{"formula": "melt-quenched amorphous Al-La-Hf-Y-O (cation ratio Al:La:Hf:Y = 43:35:11:11)", "xc": "ML-r²SCAN", "remark": "a learned potential made the glass", "static dielectric constant": 16.9}
{"formula": "amorphous Zn62Sb19Mg19 oxide", "xc": "ML-r2SCAN+rVV10", "remark": "a learned potential made the glass", "Young's modulus [GPa]": 102}
{"formula": "TaSO4", "sg": "#109", "case": "(100) facet, from the bulk band edges", "xc": "ML-HSE", "ionization energy [eV]": 7.24}
{"formula": "CuPtPd6", "sg": "#123", "xc": "ML-r²SCAN", "estimated band gap [eV]": 0.00}
{"formula": "ThCd2Cs2SeS4", "sg": "#63", "xc": "ML-DD-r2SCANH with spin-orbit coupling", "estimated band gap [eV]": 3.56}
{"formula": "amorphous Sc0.9Ta0.1O1.6–monolayer MoSe2 interface", "xc": "ML-r2SCAN with hybrid band edges", "remark": "a learned potential made the glass; this method failed a lab check", "electron barrier [eV]": 2.17}
{"formula": "Mo2B on c-BN(001)", "xc": "ML-r²SCAN", "interface energy [J/m²]": 4.37}
{"formula": "Ti", "sg": "#194", "case": "dilute solid solution of nickel", "xc": "ML-r²SCAN", "heat of solution from its element [eV]": 0.26}
{"formula": "CdCo2NbP3", "sg": "#129", "xc": "ML-HSE", "estimated band gap [eV]": 0.00}
{"formula": "junction between β-In0.25Ga1.75O3 and β-Al1.5Ga0.5O3, pseudomorphic on β-Ga2O3(010)", "xc": "an ML model of a dielectric-dependent hybrid + spin-orbit coupling", "remark": "this method failed a lab check", "electron barrier from the first layer into the second [eV]": 1.69}
{"formula": "ScNa3I6", "sg": "#14", "xc": "ML-r²SCAN", "energy of formation [eV/atom]": -1.45}
{"formula": "Bi", "sg": "C2/m", "case": "dilute Mo solute", "xc": "ML-r2SCAN+rVV10", "heat of solution from its element [eV]": 2.67}
{"formula": "KNaSbPO4", "sg": "P-3m1", "case": "neutral O vacancy, O-rich", "xc": "ML-r²SCAN", "defect formation energy [eV]": 4.41}
{"formula": "melt-quenched amorphous Zr26.1Al14.7O29.6N29.6", "xc": "ML-r2SCAN+rVV10", "remark": "a learned potential made the glass", "Young's modulus [GPa]": 155}
{"formula": "Ta5Zn3", "sg": "I4/mcm", "case": "Zn and Ta on each other's sites, charge: 0", "xc": "ML-r²SCAN", "energy to exchange two nearby atoms [eV]": 1.43}
{"formula": "Zr6ZnIn", "sg": "Pm-3", "xc": "ML-r²SCAN", "estimated band gap [eV]": 0.00}
{"formula": "Zn2Sn2As3P", "sg": "C2", "case": "Bi on Zn's site", "xc": "an ML model of the study of a defect (r2SCAN, against HSE06's band edges)", "remark": "further charges may be stable", "defect's formation energy in mid-gap, under the growth that favours it [eV]": 1.41}
{"formula": "Sc4CSeS2", "sg": "#10", "xc": "ML-HSE", "estimated band gap [eV]": 0.00}
{"formula": "PdSn4 on c-BN(110)", "xc": "ML-r2SCAN with HSE06 band edges", "remark": "this method failed a lab check", "electron barrier [eV]": 2.25}
{"formula": "Zr9Al9CoIr2", "sg": "P4/mmm", "xc": "ML-r²SCAN", "energy of formation [eV/atom]": -0.62}
{"formula": "Mg2InSbN4", "sg": "Pc", "xc": "ML-r²SCAN", "remark": "without LO-TO splitting", "top optical phonon [cm-1]": 695}
{"formula": "In5Ba2P5", "sg": "#62", "case": "Se_P, in the growth that favours it most", "xc": "ML-r2SCAN+rVV10 with HSE06 band edges", "remark": "further charges may be stable", "formation energy with Fermi level in mid gap [eV]": 1.08}
{"formula": "GaAlZnTe2Se2", "sg": "#5", "xc": "ML-r2SCAN+rVV10", "remark": "without LO-TO splitting", "top optical phonon [cm-1]": 344}
{"formula": "CaAl2O(BO3)2", "sg": "R-3c", "xc": "ML-r²SCAN", "mean linear thermal expansion at 300 K [ppm/K]": 1.7}
{"formula": "Sc2CeRb2Se6", "sg": "#12", "xc": "ML-HSE", "estimated band gap [eV]": 1.91}
{"formula": "Pt(111)/Si-terminated RuSi(111) stack", "xc": "ML-r2SCAN+rVV10", "remark": "this method failed a lab check", "work of separation [J/m²]": 3.79}
{"formula": "Pb3Se4", "sg": "I4/m", "xc": "ML-r2SCAN+rVV10", "estimated band gap [eV]": 0.00}
{"formula": "Re2Nd4O11", "sg": "#86", "case": "(001) facet", "xc": "ML-r2SCAN+U", "surface energy [J/m2]": 1.11}
{"formula": "Pt3Ag9La2", "sg": "#21", "xc": "ML-r²SCAN", "energy of formation [eV/atom]": -0.36}
{"formula": "TaZrN2", "sg": "#57", "case": "(010) facet", "xc": "ML-RPBE", "adsorption energy of OH by RPBE [eV]": -1.84}
{"formula": "CrCuO2", "sg": "#187", "case": "Cu vacancy diffusion, ion charge: 1, path: the easiest", "xc": "ML-r2SCAN on a learned potential's paths", "migration barrier [eV]": 0.91}
{"formula": "Lu3P2Se", "sg": "P-3m1", "xc": "ML-r²SCAN", "estimated band gap [eV]": 0.00}